At the ML-DFT-r2SCAN level, the interface between Ti3Zr and a-SiO2 (remark: a learned potential made the glass; this method failed a lab check) shows an effective metal work function of 3.72 eV.
According to ML-DFT-r2SCAN, Ba3Re on amorphous HfO2 with 2 O/nm² between them (remark: a learned potential made the glass; this method failed a lab check) has an effective metal work function of 3.23 eV.
According to ML-DFT-r2SCAN, the interface between crystalline NbMg and a-HfO2 (remark: a learned potential made the glass; this method failed a lab check) has an effective metal work function of 3.50 eV.
According to ML-DFT-r2SCAN, La3Rh on amorphous HfO2 (remark: a learned potential made the glass; this method failed a lab check) has an effective metal work function of 3.28 eV.
At the ML-DFT-r2SCAN level, Zn3Pd on amorphous ZrO2 (remark: a learned potential made the glass; this method failed a lab check) shows an effective metal work function of 3.93 eV.
At the ML-DFT-r2SCAN level, the interface between crystalline Nb3Au and a-Al2O3 (remark: a learned potential made the glass; this method failed a lab check) shows an effective metal work function of 4.08 eV.
According to ML-DFT-r2SCAN, the interface between crystalline Hf3ZrN4 and a-SiO2 (remark: a learned potential made the glass; this method failed a lab check) has an effective metal work function of 4.66 eV.
At the ML-DFT-r2SCAN level, ZnZr on amorphous ZrO2 (remark: a learned potential made the glass; this method failed a lab check) shows an effective metal work function of 3.75 eV.
According to ML-DFT-r2SCAN, the interface between largely disordered Pb3Zr and a-Al2O3, with 7 interfacial O atoms per nm² (remark: a learned potential made the glass; this method failed a lab check) has an effective metal work function of 4.67 eV.
At the ML-DFT-r2SCAN level, Ir3Si on amorphous HfSiO4 (remark: a learned potential made the glass; this method failed a lab check) shows an effective metal work function of 4.98 eV.
At the ML-DFT-r2SCAN level, the interface between Tc3Ru and a-ZrO2 (remark: a learned potential made the glass; this method failed a lab check) shows an effective metal work function of 4.28 eV.
According to ML-DFT-r2SCAN, the interface between crystalline PdIr and a-Al2O3 (remark: a learned potential made the glass; this method failed a lab check) has an effective metal work function of 5.31 eV.
According to ML-DFT-r2SCAN, the interface between crystalline TaNbN2 and a-HfSiO4, with 2 interfacial O atoms per nm² (remark: a learned potential made the glass; this method failed a lab check) has an effective metal work function of 4.47 eV.
At the ML-DFT-r2SCAN level, the interface between W3Ru and a-SiO2 (remark: a learned potential made the glass; this method failed a lab check) shows an effective metal work function of 4.24 eV.
At the ML-DFT-r2SCAN level, the interface between crystalline MoC and a-Al2O3, with 4.5 interfacial O atoms per nm² (remark: a learned potential made the glass; this method failed a lab check) shows an effective metal work function of 4.53 eV.
At the ML-DFT-r2SCAN level, crystalline W3Ir on amorphous ZrO2 with 2 O/nm² between them (remark: a learned potential made the glass; this method failed a lab check) shows an effective metal work function of 4.27 eV.
At the ML-DFT-r2SCAN level, the interface between HfRu and a-Al2O3 (remark: a learned potential made the glass; this method failed a lab check) shows an effective metal work function of 3.80 eV.
According to ML-DFT-r2SCAN, YTc on amorphous SiO2 (remark: a learned potential made the glass; this method failed a lab check) has an effective metal work function of 3.16 eV.
According to ML-DFT-r2SCAN, crystalline Ir3Os on amorphous Al2O3 with 7 O/nm² between them (remark: a learned potential made the glass; this method failed a lab check) has an effective metal work function of 6.45 eV.
According to ML-DFT-r2SCAN, the interface between crystalline ZrOsN2 and a-HfSiO4 (remark: a learned potential made the glass; this method failed a lab check) has an effective metal work function of 4.64 eV.
According to ML-DFT-r2SCAN, the interface between Mg3Mo and a-HfSiO4, with 7 interfacial O atoms per nm² (remark: a learned potential made the glass; this method failed a lab check) has an effective metal work function of 3.67 eV.
At the ML-DFT-r2SCAN level, the interface between crystalline Cr3Hf and a-HfO2, with 4.5 interfacial O atoms per nm² (remark: a learned potential made the glass; this method failed a lab check) shows an effective metal work function of 3.78 eV.
At the ML-DFT-r2SCAN level, the interface between Y3Ni and a-Al2O3 (remark: a learned potential made the glass; this method failed a lab check) shows an effective metal work function of 3.39 eV.
At the ML-DFT-r2SCAN level, the interface between largely disordered Al and a-SiO2 (remark: a learned potential made the glass; this method failed a lab check) shows an effective metal work function of 3.86 eV.
According to ML-DFT-r2SCAN, the interface between crystalline TaZrC2 and a-ZrO2 (remark: a learned potential made the glass; this method failed a lab check) has an effective metal work function of 3.87 eV.
At the ML-DFT-r2SCAN level, the interface between crystalline HfRu and a-Al2O3 (remark: a learned potential made the glass; this method failed a lab check) shows an effective metal work function of 3.91 eV.
At the ML-DFT-r2SCAN level, the interface between Hf3Sn and a-HfO2, with 4.5 interfacial O atoms per nm² (remark: a learned potential made the glass; this method failed a lab check) shows an effective metal work function of 3.56 eV.
According to ML-DFT-r2SCAN, the interface between IrW and a-HfO2, with 4.5 interfacial O atoms per nm² (remark: a learned potential made the glass; this method failed a lab check) has an effective metal work function of 4.76 eV.
According to ML-DFT-r2SCAN, the interface between Rh3Os and a-Al2O3, with 2 interfacial O atoms per nm² (remark: a learned potential made the glass; this method failed a lab check) has an effective metal work function of 5.11 eV.
According to ML-DFT-r2SCAN, MoW on amorphous Al2O3 with 2 O/nm² between them (remark: a learned potential made the glass; this method failed a lab check) has an effective metal work function of 4.21 eV.
At the ML-DFT-r2SCAN level, the interface between Mo3Sc and a-HfSiO4, with 2 interfacial O atoms per nm² (remark: a learned potential made the glass; this method failed a lab check) shows an effective metal work function of 3.93 eV.
According to ML-DFT-r2SCAN, the interface between crystalline Cu3Ta and a-SiO2 (remark: a learned potential made the glass; this method failed a lab check) has an effective metal work function of 4.10 eV.